Learned estimates of DFT results for real and hypothetical materials.

With ML-r2SCAN, we obtain for amorphous Mg71Sb29 oxide (remark: a learned potential made the glass) a formation energy per atom of -2.49 eV atom⁻¹.

Calculations on amorphous As88Al12 oxide with ML-r2SCAN (remark: a learned potential made the glass) yield a formation energy per atom of -1.95 eV atom⁻¹.

Calculations on a-Y<sub>0.81</sub>Si<sub>0.19</sub>O<sub>1.08</sub>N<sub>0.34</sub> with ML-r2SCAN (remark: a learned potential made the glass) yield a formation energy per atom of -3.03 eV atom⁻¹.

Calculations on a-S<sub>67</sub>Ge<sub>23</sub>Si<sub>5</sub>Sb<sub>5</sub> with ML-r2SCAN+D3 (remark: a learned potential made the glass) yield a formation energy per atom of -0.31 eV atom⁻¹.